Compound & Symmetry & Theory & Remark & Result \\
\hline
YBi2O4Cl & P4/mmm & ML-r²SCAN & - & estimated dE_g/d ln V 2.24 eV \\
Ca2FeAlAsO3 & P4/nmm & ML-r²SCAN & - & average speed of sound 4.42 km/s \\
rhombohedral Ni3SbO6 & #148 & ML-r2SCAN+U & - & μ_0M_s 0.157 T \\
amorphous Sb13Ge8Te79 & - & ML-r2SCAN+rVV10 & a learned potential made the glass & average atomic coordination 2.5 \\